ML estimates for possibly hypothetical materials (not simulated directly):

We ran ML-r²SCAN on LaPt5 in contact with AlAs(001) and found that its interface energy is 0.24 J/m². When TaRu in contact with diamond(001) is calculated with ML-r²SCAN, the interface energy is 3.47 J/m². When Li in contact with 4H-SiC(0001) is calculated with ML-r²SCAN, the interface energy is 1.21 J/m². We ran ML-r²SCAN on LaS in contact with AlN(000-1) and found that its interface energy is 1.76 J/m². We ran ML-r²SCAN on Mg3La on InAs(001) and found that its interface energy is -1.24 J/m². We ran ML-r²SCAN on Ti3Pd5 in contact with AlN(0001) and found that its interface energy is 1.98 J/m². When PdBi2 in contact with AlGaN2(000-1) is calculated with ML-r²SCAN, the interface energy is 2.09 J/m². We ran ML-r²SCAN on Zr2Si in contact with AlP(110) and found that its interface energy is 0.69 J/m².